Machine-learning estimates, not calculations

LiPd(0001) (P-6m2) deposited on MoS2(0001) (P63/mmc) by ML-r2SCAN+rVV10 (remark: this method failed a lab check: work of separation) => W_sep 1.68 J m-2
I4/mmm TaNi2(001) on Pmn21 Cu2ZnSiS4(110) by ML-r2SCAN+rVV10 (remark: this method failed a lab check: work of separation) => W_sep 2.05 J m-2
TiH2(101) (I4/mmm) deposited on ZrGe2(010) (Cmcm) by ML-r2SCAN+rVV10 => W_sep 2.5 J m-2
HfO2(111) (Fm-3m) deposited on PtS2(0001) (P-3m1) by ML-r2SCAN+rVV10 => W_sep 0.61 J m-2
CuTe(001) (Pmmn) deposited on Ga(001) (Cmce) by ML-r2SCAN+rVV10 => W_sep 0.45 J m-2
Cu3Sn(001) (Pmmn) deposited on Mo2GaC(0001) (P63/mmc) by ML-r2SCAN+rVV10 => W_sep 3.66 J m-2
Pm-3m ScAl3(100) on Fm-3m NdSb(100) by ML-r2SCAN+rVV10 => W_sep 1.31 J m-2
Nb3Au(111) (Pm-3n) deposited on TaTe2(20-1) (C2/m) by ML-r2SCAN+rVV10 => W_sep 2.27 J m-2
Fm-3m ZrN(100) on Pnma HfSi(210) by ML-r2SCAN+rVV10 => W_sep 1.73 J m-2
NdB6(111) (Pm-3m) deposited on Pt2Si3(0001) (P63/mmc) by ML-r2SCAN+rVV10 => W_sep 2.01 J m-2
Pt5Se4(001) (P21/c) deposited on Ru7B3(11-20) (P63mc) by ML-r2SCAN+rVV10 => W_sep 2.68 J m-2
NiSb(10-11) (P63/mmc) deposited on SrHBr(001) (P4/nmm) by ML-r2SCAN+rVV10 (remark: this method failed a lab check: work of separation) => W_sep 0.45 J m-2
Ti(0001)/Mo-terminated MoB2(0001) (rhombohedral MoB2 type) interface by ML-r2SCAN+rVV10 (remark: this method has passed no lab check, and failed one on pairs that react) => W_sep 4.75 J m-2
Cs2PbCl6(111) (Fm-3m) deposited on LiI(111) (Fm-3m) by ML-r2SCAN+rVV10 => W_sep 0.36 J m-2
Hf(0001)/Ta-terminated Ta2N(0001) (ε-Fe2N type) interface by ML-r2SCAN+rVV10 (remark: this method has passed no lab check, and failed one on pairs that react) => W_sep 4.97 J m-2
NbAs2(10-1) (C2/m) deposited on SrGeTeO6(0001) (P312) by ML-r2SCAN+rVV10 (remark: this method failed a lab check: work of separation) => W_sep 0.52 J m-2